Predictions of a model fitted to DFT:

With ML-r²SCAN+rVV10, we obtain for In2NdO6Y in P31m, No. 157 a gap to the next-higher conduction band of 1.93 eV.
Calculations on Ba2BrClO in C2/m, No. 12 with ML-r²SCAN+rVV10 yield a gap to the next-higher conduction band of 0.77 eV.
Calculations on Rb2Li2MnNiO4 in P-3m1 with ML-DFT-r2SCAN yield a gap to the next-higher conduction band of 0.26 eV.
Calculations on Pr4O4Se3 in Amm2 with ML-DFT-r2SCAN yield a gap to the next-higher conduction band of 1.44 eV.